Surrogate-model predictions

{"formula": "cubic Ni(111) on top of trigonal CaO₂H₂(0001)", "xc": "ML-predicted r2SCAN+rVV10", "remark": "this method failed a lab check: work of separation", "work of separation [J m-2]": 0.4}
{"formula": "cubic ErAs(100) on top of cubic HfN(100)", "xc": "ML-predicted r2SCAN+rVV10", "work of separation [J m-2]": 1.5}
{"formula": "hexagonal Ti(101̄1) on top of orthorhombic ZrGe(010)", "xc": "ML-predicted r2SCAN+rVV10", "work of separation [J m-2]": 3.6}
{"formula": "tetragonal NbAs(101) on top of tetragonal WSi₂(110)", "xc": "ML-predicted r2SCAN+rVV10", "work of separation [J m-2]": 2.9}
{"formula": "rhombohedral Ni₃S₂(011̄2) on top of tetragonal Zr₅Te₄(100)", "xc": "ML-predicted r2SCAN+rVV10", "work of separation [J m-2]": 1.9}
{"formula": "P21/m Nb2Se3(10-1) on P4/mmm MnGa(001)", "xc": "ML-predicted r2SCAN+rVV10", "work of separation [J m-2]": 1.8}
{"formula": "TaN(101̄0) (P6̄2m) on top of tetragonal Zr₃Te(110)", "xc": "ML-predicted r2SCAN+rVV10", "work of separation [J m-2]": 4.8}
{"formula": "Pnma SrHfO3(001) on Pnma LaScO3(001)", "xc": "ML-predicted r2SCAN+rVV10", "work of separation [J m-2]": 3.2}
{"formula": "Fm-3m CaO(100) on P4/nmm NaMgAs(001)", "xc": "ML-predicted r2SCAN+rVV10", "work of separation [J m-2]": 0.5}
{"formula": "orthorhombic V₂C(110) on top of cubic LaNi₂(100)", "xc": "ML-predicted r2SCAN+rVV10", "work of separation [J m-2]": 3.9}
{"formula": "tetragonal NbGa₃(101) on top of cubic CuI(110)", "xc": "ML-predicted r2SCAN+rVV10", "remark": "this method failed a lab check: work of separation", "work of separation [J m-2]": 1.1}
{"formula": "tetragonal Y₂BiO₂(001) on top of orthorhombic Ru₅Si₃(100)", "xc": "ML-predicted r2SCAN+rVV10", "work of separation [J m-2]": 2.8}
{"formula": "P4132 Nb3Al2C(110) on I41/a SrMoO4(101)", "xc": "ML-predicted r2SCAN+rVV10", "remark": "this method failed a lab check: work of separation", "work of separation [J m-2]": 1.2}
{"formula": "Fe(110) on a FeB-type HfSi(111) substrate", "xc": "ML-predicted r2SCAN+rVV10", "remark": "this method has passed no lab check, and failed one on pairs that react", "work of separation [J m-2]": 3.8}
{"formula": "orthorhombic Y₃TaO₇(110) on top of hexagonal MnTe(0001)", "xc": "ML-predicted r2SCAN+rVV10", "work of separation [J m-2]": 0.8}
{"formula": "hexagonal AuSn(0001) on top of hexagonal PdTe(101̄0)", "xc": "ML-predicted r2SCAN+rVV10", "work of separation [J m-2]": 1.2}
{"formula": "cubic SiGe(110) on top of tetragonal PrOCl(001)", "xc": "ML-predicted r2SCAN+rVV10", "work of separation [J m-2]": 0.3}
{"formula": "cubic K(110) on top of tetragonal Ta₂Se(001)", "xc": "ML-predicted r2SCAN+rVV10", "work of separation [J m-2]": 0.6}
{"formula": "cubic RuAl(110) on top of cubic La₂O₃(110)", "xc": "ML-predicted r2SCAN+rVV10", "remark": "this method failed a lab check: work of separation", "work of separation [J m-2]": 1.3}
{"formula": "orthorhombic Bi₂SiO₅(100) on top of orthorhombic AlGaN₂(100) [wurtzite (11-20)]", "xc": "ML-predicted r2SCAN+rVV10", "work of separation [J m-2]": 3.6}
{"formula": "cubic LaBi(100) on top of cubic GaN(110)", "xc": "ML-predicted r2SCAN+rVV10", "remark": "this method failed a lab check: work of separation", "work of separation [J m-2]": 1.7}
{"formula": "hexagonal Nb₃Te₄(101̄0) on top of tetragonal ZnAl₂Se₄(100)", "xc": "ML-predicted r2SCAN+rVV10", "remark": "this method failed a lab check: work of separation", "work of separation [J m-2]": 0.7}
{"formula": "I4/mmm K2HgO2(110) on C2/c SnNb2O6(100)", "xc": "ML-predicted r2SCAN+rVV10", "work of separation [J m-2]": 0.5}
{"formula": "Pnma Co2Si(001) on C2/c Cu6Sn5(100)", "xc": "ML-predicted r2SCAN+rVV10", "work of separation [J m-2]": 2.8}